# A fitted model's guesses for known or invented materials (not simulated directly)

Calculations on the Al$_2$SiO$_5$(001) (andalusite type)–Au(111) interface with ML-r2SCAN+rVV10 (remark: this method failed a lab check) yield a work of interfacial separation per unit area of 0.7 J/m².
Calculations on Mg(0001) on SrMoO4(001) (scheelite structure) with ML-r2SCAN+rVV10 (remark: this method failed a lab check) yield a work of interfacial separation per unit area of 0.7 J/m².